Machine-learning estimates, not calculations

Formula & System & Method & Migration barrier [eV] \\
\hline
fluorite-type CaF2 & migration of the niobium interstitial, net charge +5 & estimated r2SCAN & 3.25 \\
3C-SiC & migration of the In_Si–Va_Si pair, net charge 0 & ML-r2SCAN & 6.08 \\
monoclinic ZrO2 & migration of the iron interstitial, net charge +4 & ML-estimated HSE06 & 2.71 \\
ZnTe & migration of the iron interstitial, net charge 0 & surrogate HSE06 & 0.51 \\
rhombohedral LiTaO3 & migration of the sodium interstitial, singly positive & surrogate HSE06 & 1.63 \\
corundum Al2O3 & migration of the silver interstitial, net charge 0 & ML-estimated r2SCAN & 1.25 \\